1. Ca4SiTi3O12 (space group I4mm): ML-r2SCAN pressure coefficient of the band gap dE_g/dP 8 meV/GPa
2. BeCdSeS (space group R3m): ML-r2SCAN+rVV10 pressure coefficient of the band gap dE_g/dP 33 meV/GPa
3. Ca5Te4Se (space group Immm): ML-r2SCAN+rVV10 pressure coefficient of the band gap dE_g/dP -61 meV/GPa
4. AuZrSi2O7 (space group C2, #5): ML-r2SCAN pressure coefficient of the band gap dE_g/dP 9 meV/GPa